Predictions of a model fitted to DFT for materials that may not exist (not calculations):

C6H9N3S3 [Pnma] by ML-r²SCAN+rVV10 and r²SCAN -> polaron effective mass m_p* (holes) 4 m_e
AlCa₃As₃ [C2/c] by ML-DFT-r2SCAN -> polaron effective mass m_p* (holes) 0.7 m_e
TaAgN₂ [R3̄m] by ML-DFT-r2SCAN -> polaron effective mass m_p* (holes) 0.4 m_e
SnTi₂MnO₆ [Amm2] by ML-DFT-r2SCAN -> polaron effective mass m_p* (holes) 3.1 m_e
RbSc₃SiS₇ [P6₃] by ML-DFT-r2SCAN -> polaron effective mass m_p* (holes) 2.7 m_e
Sc2B3N5 [P21/c] by ML-DFT-r2SCAN -> polaron effective mass m_p* (holes) 1.6 m_e
Ag₂La₂O₂TeSe [P4mm] by ML-DFT-r2SCAN -> polaron effective mass m_p* (holes) 0.9 m_e
YAgTeS [R-3m] by ML-r²SCAN+rVV10 and r²SCAN -> polaron effective mass m_p* (holes) 1.0 m_e
Pt₃Rb₂Se₄ [Fddd] by ML-r²SCAN+rVV10 and r²SCAN -> polaron effective mass m_p* (holes) 1.6 m_e
In₂BaTe₂Se₂ [Cccm] by ML-r²SCAN+rVV10 and r²SCAN -> polaron effective mass m_p* (holes) 0.9 m_e
Rb₃Si₆P₁₇Rh₂ [P2₁] by ML-DFT-r2SCAN -> polaron effective mass m_p* (holes) 1.7 m_e
SnC (tin carbide) [F4̄3m] by ML-DFT-r2SCAN -> polaron effective mass m_p* (holes) 0.6 m_e
ZrAsO₄F [P222₁] by ML-DFT-r2SCAN -> polaron effective mass m_p* (holes) 14 m_e
HgSn₂BeAs₂P₂ [C2/c] by ML-r²SCAN+rVV10 and r²SCAN -> polaron effective mass m_p* (holes) 0.23 m_e
LaSr₂P₄ [Fdd2] by ML-r²SCAN+rVV10 and r²SCAN -> polaron effective mass m_p* (holes) 1.3 m_e
GaSiPS [P3m1] by ML-DFT-r2SCAN -> polaron effective mass m_p* (holes) 0.5 m_e